Estimates for ideal, clean interfaces

At the ML-estimated r2SCAN+rVV10 level, Cu(001) on RuO2(110) (rutile structure) (remark: this method has passed no lab check, and failed one on pairs that react) shows an ideal work of separation of 2.05 J/m².
At the ML-estimated r2SCAN+rVV10 level, Fm-3m CoSi2(110) on R-3m PtCoO2(01-12) shows an ideal work of separation of 2.79 J/m².
At the ML-estimated r2SCAN+rVV10 level, R-3c Ti2O3(01-12) on Pca21 HfO2(210) (remark: this method failed a lab check: work of separation) shows an ideal work of separation of 2.28 J/m².
At the ML-estimated r2SCAN+rVV10 level, ZnPdF6(01-12) [R-3] with a Pt(100) [Fm-3m] overlayer (remark: this method failed a lab check: work of separation) shows an ideal work of separation of 1.02 J/m².
At the ML-estimated r2SCAN+rVV10 level, Al-ended Ti2AlC(0001) (211 MAX structure) covered by Ir(001) (remark: this method has passed no lab check, and failed one on pairs that react) shows an ideal work of separation of 5.83 J/m².
At the ML-estimated r2SCAN+rVV10 level, Ti(0001) on MoB(110) (α-MoB structure) (remark: this method has passed no lab check, and failed one on pairs that react) shows an ideal work of separation of 4.92 J/m².
At the ML-estimated r2SCAN+rVV10 level, CaZrO3(100) [Pnma] with a LaInO3(100) [Pnma] overlayer shows an ideal work of separation of 2.94 J/m².
According to ML-estimated r2SCAN+rVV10, TiRu(110) [Pm-3m] with an AlB2(0001) [P6/mmm] overlayer has an ideal work of separation of 4.6 J/m².
According to ML-estimated r2SCAN+rVV10, Ga2O3(10-11) [R-3c] with a SrGeTeO6(11-20) [P312] overlayer has an ideal work of separation of 1.75 J/m².
At the ML-estimated r2SCAN+rVV10 level, NbP(001) [I41md] with a Fe(111) [Im-3m] overlayer shows an ideal work of separation of 4.71 J/m².
According to ML-estimated r2SCAN+rVV10, BaCu2O2(100) [I41/amd] with a NiSi2(111) [Fm-3m] overlayer (remark: this method failed a lab check: work of separation) has an ideal work of separation of 1.19 J/m².
According to ML-estimated r2SCAN+rVV10, CdZnTe2(112) [P-4m2] [zincblende (110)] with a VRh3(110) [Pm-3m] overlayer (remark: this method failed a lab check: work of separation) has an ideal work of separation of 2.24 J/m².
At the ML-estimated r2SCAN+rVV10 level, V3Ge(100) [Pm-3n] with a PtSn2(110) [Fm-3m] overlayer shows an ideal work of separation of 2.45 J/m².
According to ML-estimated r2SCAN+rVV10, Rb2Se(111) [Fm-3m] with an InBi(102) [P4/nmm] overlayer (remark: this method failed a lab check: work of separation) has an ideal work of separation of 0.44 J/m².
At the ML-estimated r2SCAN+rVV10 level, Na(111) [Im-3m] with a Rh2P(111) [Fm-3m] overlayer shows an ideal work of separation of 1.47 J/m².
At the ML-estimated r2SCAN+rVV10 level, TmOI(001) [P4/nmm] with a HfRu(110) [Pm-3m] overlayer (remark: this method failed a lab check: work of separation) shows an ideal work of separation of 0.83 J/m².